Surrogate-model predictions

β-Ga₂O₃ (C2/m), Na-Mg pair (Na_{Ga}–Mg_{Ga}) by ML-estimated DFT-HSE06 -> binding energy (positive if they attract) (Mg_Ga(-1) + Na_Ga(-1) → Mg_Ga–Na_Ga(-2)) -0.15 eV
InGaZnO₄ (P2/m), Sc-Nb pair (Sc_{Ga}–Nb_{Zn}), ordered alloy phase by ML-DFT-HSE06 -> binding energy (positive if they attract) (Nb_Zn(+2) + Sc_Ga(0) → Nb_Zn–Sc_Ga(+2)) 0.15 eV